Estimated by a model fitted to DFT

[estimated r²SCAN+rVV10] columbite CaNb₂O₆ (100) with a L12 CuAu₃ (110) overlayer (remark: this method failed a lab check: work of separation): work of separation (WoS) = 0.96 J/m^2
[estimated r²SCAN+rVV10] P-3m1 CaO2H2(0001) on P63/mmc WS2(0001): work of separation (WoS) = 0.27 J/m^2
[estimated r²SCAN+rVV10] rhombohedral CaCO₃ (0001) with a cubic Laves phase YNi₂ (111) overlayer (remark: this method failed a lab check: work of separation): work of separation (WoS) = 1.18 J/m^2
[estimated r²SCAN+rVV10] CaFe2O4-type SrIn₂O₄ (001) with a cubic LaSn₃ (110) overlayer (remark: this method failed a lab check: work of separation): work of separation (WoS) = 1.41 J/m^2
[estimated r²SCAN+rVV10] α-W (110) with an orthorhombic PtGe₂ (101) overlayer: work of separation (WoS) = 3.64 J/m^2
[estimated r²SCAN+rVV10] fcc Rh (110) with a tetragonal Zr₂Ni (211) overlayer: work of separation (WoS) = 5.72 J/m^2
[estimated r²SCAN+rVV10] P63/mcm Zr5Al3C(0001) on I222 Ag2BaSnS4(100) (remark: this method failed a lab check: work of separation): work of separation (WoS) = 2.46 J/m^2
[estimated r²SCAN+rVV10] tetragonal SrGa₄ (112) with a monoclinic Ir₄Si₅ (001) overlayer: work of separation (WoS) = 2.34 J/m^2
[estimated r²SCAN+rVV10] monoclinic CuAl (10-1) with a cubic LuPd (100) overlayer: work of separation (WoS) = 3.08 J/m^2
[estimated r²SCAN+rVV10] C15 NdMg₂ (111) with a cubic V₃Sn (111) overlayer: work of separation (WoS) = 2.86 J/m^2
[estimated r²SCAN+rVV10] trigonal HfS₂ (0001) with a tetragonal TiAl₃ (001) overlayer (remark: this method failed a lab check: work of separation): work of separation (WoS) = 1.18 J/m^2
[estimated r²SCAN+rVV10] tetragonal BaNb₇O₉ (001) with a hexagonal Pd₂Ge (10-10) overlayer: work of separation (WoS) = 1.4 J/m^2
[estimated r²SCAN+rVV10] tetragonal TiAl₃ (101) with a cubic RhSi (100) overlayer: work of separation (WoS) = 3.22 J/m^2
[estimated r²SCAN+rVV10] Pnma TiSi(210) on Pbcn Mo2C(010): work of separation (WoS) = 4 J/m^2
[estimated r²SCAN+rVV10] CsCl-type ThTe (111) with a cubic Ca (110) overlayer: work of separation (WoS) = 1.22 J/m^2
[estimated r²SCAN+rVV10] cubic Pd₃Sn (110) with a cubic LuPd (100) overlayer: work of separation (WoS) = 4.22 J/m^2